Surrogate-model predictions

orthorhombic YGe3(010) deposited on hexagonal SrPd5(10-10) was studied in ML-r2SCAN+rVV10, where its work of separation equals 3.62 J/m².

P63/mmc Mg(10-11) on P6/mmm CoSn(10-10) was studied in ML-r2SCAN+rVV10, where its work of separation equals 2.08 J/m².

Within ML-r2SCAN+rVV10, tetragonal tin dioxide (100) deposited on cubic argon(111) is found to have a work of separation of 0.16 J/m².

cubic potassium zinc fluoride (100) deposited on B3 beryllium telluride (100) was studied in ML-r2SCAN+rVV10, where its work of separation equals 1.44 J/m².

B2 YbIn(110) deposited on cubic rubidium auride oxide (110) was studied in ML-r2SCAN+rVV10 (remark: this method failed a lab check: work of separation), where its work of separation equals 0.93 J/m².

tetragonal CuMnAs(100) deposited on orthorhombic Zr3AlN(010) was studied in ML-r2SCAN+rVV10, where its work of separation equals 3.17 J/m².

Within ML-r2SCAN+rVV10, trigonal magnesium chloride (0001) deposited on tetragonal CsAgO(110) is found to have a work of separation of 0.21 J/m².

calcium ferrite-type strontium indate (100) deposited on cubic boron arsenide (111)B was studied in ML-r2SCAN+rVV10, where its work of separation equals 2.1 J/m².

Within ML-r2SCAN+rVV10, hexagonal cadmium selenide (11-20) deposited on orthorhombic Ba2ZnSb2(010) is found to have a work of separation of 0.8 J/m².

cubic scandium monosulfide (100) deposited on tetragonal zirconium silicon selenide (001) was studied in ML-r2SCAN+rVV10, where its work of separation equals 1.12 J/m².

R-3m Bi(0001) on Im-3m Mo(100) was studied in ML-r2SCAN+rVV10, where its work of separation equals 2.57 J/m².

Within ML-r2SCAN+rVV10, orthorhombic hafnium disilicide (021) deposited on cubic Co2MnSi(110) is found to have a work of separation of 3.36 J/m².

Within ML-r2SCAN+rVV10, rhombohedral germanium telluride (11-20) deposited on half-Heusler ZrCoBi(110) is found to have a work of separation of 1.84 J/m².

Im-3m V(111) on R-3m NiBr2(0001) was studied in ML-r2SCAN+rVV10 (remark: this method failed a lab check: work of separation), where its work of separation equals 0.73 J/m².

Fm-3m Pd(100) on Pm-3m CsAu(110) was studied in ML-r2SCAN+rVV10 (remark: this method failed a lab check: work of separation), where its work of separation equals 1.52 J/m².

cubic yttrium monoselenide (100) deposited on cubic YPt3(100) was studied in ML-r2SCAN+rVV10, where its work of separation equals 3.37 J/m².

Within ML-r2SCAN+rVV10, orthorhombic tungsten ditelluride (001) deposited on cubic spinel zinc thioaluminate (111) (remark: this method failed a lab check: work of separation) is found to have a work of separation of 0.67 J/m².

orthorhombic barium zinc oxysulfide (011) deposited on trigonal ThCu2P2(0001) was studied in ML-r2SCAN+rVV10, where its work of separation equals 0.82 J/m².

P4/mmm TiAl(001) on Pm-3m ZrRu(100) was studied in ML-r2SCAN+rVV10, where its work of separation equals 5.31 J/m².

Within ML-r2SCAN+rVV10, P63/m Nb3Se4(11-20) on P4/nmm Ta2Se(001) is found to have a work of separation of 0.32 J/m².

Within ML-r2SCAN+rVV10, cubic chromium nitride (100) deposited on hexagonal YCuO2(11-22) is found to have a work of separation of 1.92 J/m².

I4/m Nb4N5(001) on I4/mcm V5Si3(100) was studied in ML-r2SCAN+rVV10, where its work of separation equals 3.42 J/m².

hexagonal neodymium(0001) deposited on half-Heusler yttrium platinum antimonide (110) was studied in ML-r2SCAN+rVV10 (remark: this method failed a lab check: work of separation), where its work of separation equals 2.09 J/m².

hexagonal lanthanum(0001) deposited on cubic iridium(100) was studied in ML-r2SCAN+rVV10, where its work of separation equals 4.77 J/m².

tetragonal CuMnAs(001) deposited on face-centered cubic actinium(100) was studied in ML-r2SCAN+rVV10, where its work of separation equals 2.46 J/m².

titanium dioxide (112) [I41/amd] deposited on tetragonal BST50(110) [perovskite (100)] was studied in ML-r2SCAN+rVV10, where its work of separation equals 1.62 J/m².

Within ML-r2SCAN+rVV10, orthorhombic copper germanide (100) deposited on chalcopyrite CuBS2(103) (remark: this method failed a lab check: work of separation) is found to have a work of separation of 1.02 J/m².

Within ML-r2SCAN+rVV10, cubic TiW(110) [bcc (110)] deposited on matlockite-type barium hydride chloride (001) (remark: this method failed a lab check: work of separation) is found to have a work of separation of 0.69 J/m².

Within ML-r2SCAN+rVV10, body-centered cubic tungsten(100) deposited on tetragonal cobalt distannide (100) is found to have a work of separation of 3.27 J/m².

cubic cadmium selenide (100) deposited on hexagonal SrAgP(10-10) was studied in ML-r2SCAN+rVV10, where its work of separation equals 1.38 J/m².

Within ML-r2SCAN+rVV10, silica(101) [P41212] deposited on orthorhombic SrCaGe(001) is found to have a work of separation of 2.88 J/m².

P42/mnm RuO2(100) on Fm-3m LaSe(100) was studied in ML-r2SCAN+rVV10, where its work of separation equals 3.15 J/m².